These calculated values have been blurred a little, so none is exact

monoclinic HfO2, Ba_Hf-Nb_Hf complex | approximate HSE06 (remark: the host may rearrange around Ba_Hf–Nb_Hf(+1); the host may rearrange around Ba_Hf(0)) | binding energy (positive if they attract) (Ba_Hf(0) + Nb_Hf(+1) → Ba_Hf–Nb_Hf(+1)) 0.16 eV
4H-SiC in P63mc, Ti on the Si sublattice adjacent to Ga substituting for Si | approximate HSE06 | binding energy of the neutral pair -0.46 eV